Estimates, from a fitted model

It is well established that the ML-estimated ΔH_f of Ti<sub>2</sub>Fe<sub>3</sub>Ge is -0.47 eV/atom. The ML-estimated lattice thermal conductivity shown by LaMn<sub>0.9207</sub>Sr<sub>0.0093</sub>Sb<sub>2</sub> is 3.68 W m⁻¹ K⁻¹.